Rough figures, taken from calculations and perturbed at random

Calculations on the Y_Al-N_i pair in 2H-AlN with approximate HSE06 yield a binding energy with pair and constituents neutral of 0.16 eV. With approximate HSE06, we obtain for substitutional C on the O site and C at a site normally held by O on neighbouring sites in bixbyite In2O3 (remark: a level of C_O–C_O may be missing) a defect-pair binding energy for C_O(+2) + C_O(+2) → C_O–C_O(+4) of 2.69 eV. With approximate HSE06, we obtain for C on O's site next to Hf on Al's site in alpha-Al2O3 (space group R-3c) (remark: C_O–Hf_Al(+5) may not be converged; the host may rearrange around C_O–Hf_Al(+5); C_O(+4) may not be converged) an association energy for C_O(+4) + Hf_Al(+1) → C_O–Hf_Al(+5) of -1.27 eV. Calculations on Te substituting for Si with substitutional In on the Si site as its nearest neighbour in silicon with approximate HSE06 yield a binding energy when E_F lies at the valence band's top of 1.4 eV. With approximate HSE06, we obtain for Y substituting for Ti directly beside one Al atom in place of a host Ti atom in anatase TiO2 (remark: the host may rearrange around Y_Ti(+1)) a binding energy (attraction positive) for Al_Ti(-1) + Y_Ti(+1) → Al_Ti–Y_Ti(0) of 0.67 eV. Calculations on a complex of N occupying one O site and interstitial F at nearest-neighbour separation in α-quartz SiO2 with approximate HSE06 (remark: N_O–F_i can rearrange into a lower defect; F_i can rearrange into a lower defect) yield a complex binding energy for total charge -1 of 0.17 eV. Calculations on Ge on Y's site next to Zr on Y's site in bixbyite Y2O3 with approximate HSE06 yield a Fermi-level-dependent binding energy at mid-gap of 0.41 eV. With approximate HSE06, we obtain for a single H interstitial paired with one Sn atom in place of a host Ga atom at nearest-neighbour distance in wurtzite GaN a pair binding energy (Sn_Ga(+1) + H_i(-1) → Sn_Ga–H_i(0)) of 1.08 eV. With approximate HSE06, we obtain for a W atom occupying an In site next to an extra, interstitial O atom in InGaZnO4 (space group P2/m) (an ordered alloy) a binding energy for W_In(+1) + O_i(0) → W_In–O_i(+1) of 2.26 eV. With approximate HSE06, we obtain for Mg on the Hf sublattice next to a single Li interstitial in monoclinic HfO2 (space group P21/c) (remark: the host may rearrange around Mg_Hf–Li_i(+1); the host may rearrange around Mg_Hf(+2)) a binding energy (positive if they attract) (Fermi level at the host's own trapped hole's level) of -0.13 eV. Calculations on substitutional Li on the Ga site with S substituting for O as its nearest neighbour in monoclinic Ga2O3 with approximate HSE06 (remark: Li_Ga–S_O(+6) may not be converged; S_O(+4) may not be converged; the host may rearrange around S_O(+4)) yield a binding energy (positive if they attract) (Li_Ga(+1) + S_O(+4) + h⁺ → Li_Ga–S_O(+6)) of 6.2 eV. Calculations on F on O's site next to Ti on Hf's site in hafnon, HfSiO4 with approximate HSE06 yield a binding energy (attraction positive) for F_O(0) + Ti_Hf(-1) → F_O–Ti_Hf(-1) of 1.17 eV. With approximate HSE06, we obtain for a F_C substitution next to Ge substituting for Si in 4H-SiC a binding energy (Fermi level at mid-gap) of 0.32 eV. Calculations on nitrogen in place of one oxygen atom beside an Al_Hf substitution in HfZrO4 (space group Pc) (an ordered alloy) with approximate HSE06 yield a pair binding energy (Al_Hf(-1) + N_O(+4) → Al_Hf–N_O(+3)) of 3.04 eV. Calculations on a single Al atom replacing Zr immediately neighbouring one Y atom in place of a host Zr atom in monoclinic ZrO2 with approximate HSE06 yield a binding energy (positive if they attract) (Al_Zr(-1) + Y_Zr(-1) → Al_Zr–Y_Zr(-2)) of 0.19 eV. Calculations on the 1NN complex of one Be atom in place of a host B atom with the Be_B substitutional defect in h-BN (space group P63/mmc) with approximate HSE06 yield an energy released by the reaction Be_B(-1) + Be_B(-1) → Be_B–Be_B(-2) of -1.04 eV. Calculations on the N_O-V_O complex in ZrSiO4 (space group I41/amd) with approximate HSE06 yield a binding energy of the pair in charge state +2 of 0.3 eV. Calculations on the Zn_Ga substitutional defect and the In vacancy side by side in In0.5Ga0.5As, with In and Ga in alternate (001) planes (the real alloy is mostly random) with approximate HSE06 (remark: Zn_Ga–v_In(0) can rearrange into a lower defect; the host may rearrange around Zn_Ga–v_In(0); v_In can rearrange into a lower defect) yield a binding energy (positive if they attract) (between neutral defects) of 1.1 eV. With approximate HSE06, we obtain for a single Sn atom replacing Ge in the first coordination shell of the V_Si defect in zinc-blende SiGe (an ordered alloy) (remark: Sn_Ge(0) can rearrange into a lower defect) a binding energy associated with Sn_Ge(0) + v_Si(+1) → Sn_Ge–v_Si(+1) of 0.71 eV. With approximate HSE06, we obtain for Al on Zn's site next to interstitial H in wurtzite ZnO (space group P63mc) a binding energy in the neutral charge state of -0.5 eV. Calculations on one C atom in place of a host P atom in the first coordination shell of Se on the P sublattice in zinc-blende InP with approximate HSE06 yield an energy released by the reaction C_P(-1) + Se_P(+1) → C_P–Se_P(0) of 0.38 eV. Calculations on the first-neighbour pair formed by a vacant W site and Nb occupying one W site in 2H-WSe2 with approximate HSE06 yield a binding energy (Fermi level at mid-gap) of 0.24 eV. With approximate HSE06, we obtain for Ga on Cd's site next to interstitial H in zinc-blende CdTe (space group F-43m) a binding energy in the neutral charge state of 1.7 eV.